MnPd4Bi in C2/m, #12 by ML-r2SCAN → bulk modulus 133 GPa
Sr3Cr2O7 in I4/mmm, #139 by ML-r2SCAN → bulk modulus 153 GPa
CaCTeO5 in Pbca, #61 by ML-r2SCAN → bulk modulus 57 GPa
Li3SrZn2 in Cmcm by ML-PBEsol → bulk modulus 24.0 GPa
BeGaAsTe in P3m1, #156 by ML-r2SCAN+rVV10 → bulk modulus 66 GPa
Pt13Te15 in R3m, #160 by ML-r2SCAN → bulk modulus 56 GPa
LaCu6Zn6 in Immm, #71 by ML-r2SCAN → bulk modulus 110 GPa
Li8Sn in I4/mmm, #139 by ML-r2SCAN → bulk modulus 20.0 GPa
Ra7Th(BO3)6 in R-3 by ML-r2SCAN → bulk modulus 60 GPa
KYTh2O6 in P-3m1, #164 by ML-r2SCAN → bulk modulus 109 GPa
Hf4CO6 in F-43m, #216 by ML-r2SCAN → bulk modulus 232 GPa
Co3Ga4 in C2/m, #12 by ML-r2SCAN → bulk modulus 131 GPa
HfTa13C7 in P3, #143 by ML-r2SCAN → bulk modulus 270 GPa
Mn2AlSi2 in C2/m, #12 by ML-r2SCAN → bulk modulus 121 GPa
Ru3Pd in Pbcm by ML-r2SCAN → bulk modulus 292 GPa
VNiAu2 in Cmcm by ML-r2SCAN → bulk modulus 158 GPa